Output of a DFT surrogate for materials that may not exist:

At the ML-r²SCAN level, Y4Fe3SiGe3Ir5 (P-4m2) shows a lowest plasma frequency of 1.62 eV.
According to ML-r2SCAN+rVV10 shifted to the HSE06 gap, Li12CeMg2Te10 (P-1) has an onset of direct absorption at 1 per μm of 1.69 eV.
At the ML-GGA-PBEsol level, ScGaO3 (R-3) shows a volume of 10.5 Å³/atom.
At the ML-r2SCAN+rVV10 shifted to the HSE06 gap level, NaCaO(OH) (Cmcm) shows a refractive index at 589 nm of 1.66.
At the ML-r²SCAN level, ordered Sn0.125Ge0.5Si0.375 (I-42m) shows a Young's modulus of 135 GPa.
According to ML-r2SCAN+rVV10, the cubic lanthanum monoselenide (100)/tetragonal Ta2Ni(110) interface has a contact potential of -1.73 eV.
At the ML-r²SCAN level, Co2Fe2Sn2C (C2/m) shows a highest plasma frequency of 2.78 eV.
According to ML-r²SCAN, FeCoRhS4 (Imma) has a vibrational free energy (600 K) of -86 meV/atom.
At the ML-r²SCAN level, ZrCoZn3 (P2_1/m) shows a states at the Fermi level of 0.428 per eV per atom.
According to ML-r2SCAN+U and HSE06, Sr6Ca2Sn9Pb3O32 (P1) has a largest longitudinal e of 0.34 C/m².
According to ML-r²SCAN, Hf2BC (Cmcm) has a states at Fermi level with spin-orbit coupling of 0.285 per eV per atom.
According to ML-r²SCAN, YNi4Ba (F-43m) has an elastic constant (C12) of 82 GPa.
At the ML-r²SCAN level, HgIn2Te3Se (P3m1) shows a daylight through a 10 nm film of 47.4 %.
According to ML-r2SCAN+rVV10, ordered FeCo2Te0.5S3.5 (P3m1) has a cohesive energy of 4.31 eV/atom.
At the ML-r²SCAN level, Y2RhNiAl2 (Pmc2_1) shows a mean sound speed of 2.79 km/s.
At the ML-HSE06 level, V2TaMoO6 (C2/m) shows a refractive index of 2.51.